Estimated by a model fitted to DFT

At the estimated r2SCAN+rVV10 level, P-3m1 SrZn2P2(10-11) on P4/nmm PrOI(001) shows a work of separation of 0.24 J m⁻².
According to estimated r2SCAN+rVV10, Mo5Si3(100) covered by Ir(100) has a work of separation of 5.68 J m⁻².